Estimated by a model fitted to DFT

zinc-blende SiGe, nearest-neighbour pair of the Sb_Si substitutional defect and one Mn atom in place of a host Ge atom, an ordered alloy by ML-predicted HSE06 → E_B (neutral) 1.12 eV
bixbyite In2O3, nearest-neighbor pair of interstitial C and As on the O site by ML-HSE06 → reaction energy gain for As_O(+1) + C_i(+2) → As_O–C_i(+3) 1.94 eV
rock-salt MgO, complex of scandium replacing a magnesium atom and a zinc atom occupying a magnesium site by surrogate HSE06 (remark: shallow levels aren't counted) → transition level above valence band (0/-1) 6.3 eV
LiTaO3, Si interstitial in charge state 0, rhombohedral by estimated HSE06 → migration energy 0.98 eV
YF3, As interstitial in the +3 charge state, orthorhombic by ML-predicted r2SCAN → rate-limiting migration barrier 1.72 eV
beta-Si3N4 in P63/m, interstitial Li atom and interstitial H on neighbouring sites by ML-estimated HSE06 (remark: shallow levels aren't counted) → (0/-2) level measured from the valence band maximum 5.43 eV
cubic diamond (C), Si on the C site paired with a C_i interstitial by estimated HSE06 (remark: shallow levels aren't counted) → transition level above valence band (0/-1) 3.33 eV
wurtzite GaN, Si on the N site paired with a Co interstitial by ML-predicted HSE06 (remark: shallow levels aren't counted) → transition level above valence band (+3/+2) 0.27 eV
In0.5Ga0.5As, with In and Ga in alternate (001) planes (the real alloy is mostly random), chromium interstitial beside sodium in place of one gallium atom by estimated HSE06 → binding energy with the Fermi level at the valence band's top 1.21 eV
TaC in Fm-3m, silicon migration by the vacancy mechanism, rock-salt, on Ta's site, paired with a vacancy of Ta by ML-r2SCAN → migration barrier 4.75 eV
diamond cubic Si in Fd-3m, substitutional Ag on the Si sublattice paired with a C interstitial by ML-predicted HSE06 → binding energy at E_F = the conduction band's bottom 1.45 eV
bulk 2H-WSe2, Hf replacing a W atom beside Be substituting for W by ML-estimated HSE06 (remark: shallow levels aren't counted) → thermodynamic charge transition level (-1/-2) from the valence band 0.71 eV
α-Al2O3, Cd substituting for Al immediately neighbouring Li occupying one Al site by estimated HSE06 → binding energy (positive if they attract) (Cd_Al(-1) + Li_Al(-2) → Cd_Al–Li_Al(-3)) -0.87 eV
SiO2, +1 state of Sb atom at an interstitial site, α-quartz by surrogate r2SCAN → kinetic barrier to long-range diffusion 0.58 eV
Hf0.5Zr0.5O2 in hafnia's polar orthorhombic form, with Hf and Zr in alternate (001) planes, Mg_Zr substitution paired with substitutional S on the O sublattice by surrogate HSE06 → stabilization energy of the pair in Mg_Zr(0) + S_O(+4) → Mg_Zr–S_O(+4) 4.1 eV
2H-WS2 in P63/mmc, Sr on W's site next to Sr on W's site by ML-predicted HSE06 (remark: shallow levels aren't counted) → E(0/-1) − E_VBM 0.87 eV
SiC in F-43m, Ta_Si–V_Si complex with charge 0, 3C by ML-predicted r2SCAN → rate-limiting migration barrier 4.38 eV
monoclinic HfO2, Cr_i interstitial next to a F_i interstitial by ML-estimated HSE06 → fixed-charge binding energy (q = +1) 0.86 eV
hexagonal La2O3, Co interstitial next to Si occupying one La site by surrogate HSE06 (remark: shallow levels aren't counted) → +4/+3 level, VBM-referenced 1.46 eV
rhombohedral LaAlO3, As on Al's site next to Re on Al's site by ML-estimated HSE06 → complex binding energy, As_Al(+2) + Re_Al(+1) → As_Al–Re_Al(+3) -0.17 eV
2H-MoS2, substitutional Ge on the Mo site as a nearest neighbour of a single N interstitial by estimated HSE06 → defect-pair binding energy for Ge_Mo(-1) + N_i(+1) → Ge_Mo–N_i(0) 1.09 eV
ZrO2 in P21/c, monoclinic, interstitial vanadium diffusion, monoclinic, q=+1 by ML-predicted r²SCAN → migration barrier 2.7 eV
rutile GeO2, Sb_Ge substitutional defect and substitutional C on the O site on neighbouring sites by surrogate HSE06 → binding energy (positive if they attract) (Fermi level at the valence band's top) -2.15 eV
β-Ga2O3 in C2/m, Ca_Ga-Co_i pair by estimated HSE06 → pair binding energy for a Fermi level at mid-gap 0.99 eV